Predictions of a model fitted to DFT for known or invented materials (not first-principles results)

Compound & Space group & Case & Theory & Remark & Ionization potential [eV] \\
\hline
monoclinic Na6NiO4(110) surface & Cc & from the bulk band edges & ML-hybrid DFT (HSE06) & - & 3.25 \\
TeW7O24 & P1 & (101) surface, from the bulk band edges & ML-DFT (r2SCAN) & - & 8.77 \\
orthorhombic Ba2SiF6(013) surface & Fmmm & from the bulk band edges & ML-r2SCAN+rVV10 & - & 4.49 \\
beta-CuB4O7(100) surface & - & from the bulk band edges & ML-DFT (r2SCAN) & - & 9.31 \\
triclinic HgBi2F12(001) surface & P-1 & from the bulk band edges & ML-hybrid DFT (HSE06) & - & 11.62 \\
C3H5CdNO2S & P212121 & (100) surface, from the bulk band edges & ML-DFT (r2SCAN) & - & 6.22 \\
orthorhombic TmAcSc2O6(102) surface & Pmc21 & from the bulk band edges & ML-DFT (r2SCAN) & 4f levels left out & 5.78 \\
triclinic LaTiO3Br(1-11) surface & P-1 & from the bulk band edges & ML-hybrid DFT (HSE06) & - & 7.65 \\
tetragonal ordered Mg0.5Cd0.5Se(101) surface & I-42d & from the bulk band edges & ML-DFT (r2SCAN) & - & 6.46 \\
monoclinic Ba2Na3Y2PaBr18(10-1) surface & P21 & from the bulk band edges & ML-r2SCAN+rVV10 & - & 7.26 \\
rhombohedral ZnS(0001) surface & R3m & from the bulk band edges & ML-r2SCAN+rVV10 & - & 6.64 \\
monoclinic MnFeGe2O6(001) surface & C2/c & from the bulk band edges & ML-r2SCAN+U & - & 5.52 \\
monoclinic KHoMo2O8(100) surface & P2/c & from the bulk band edges & ML-DFT (r2SCAN) & 4f levels left out & 5.69 \\
tetragonal HgCo(SeCN)4(211) surface & I-4 & from the bulk band edges & ML-hybrid DFT (HSE06) & - & 6.93 \\
tetragonal ordered Mg0.2Zn0.8Te(121) surface & I-4 & from the bulk band edges & ML-DFT (r2SCAN) & - & 5.52 \\
orthorhombic Cs2AgNbS4(010) surface & Fddd & from the bulk band edges & ML-r2SCAN+rVV10 & - & 5.35 \\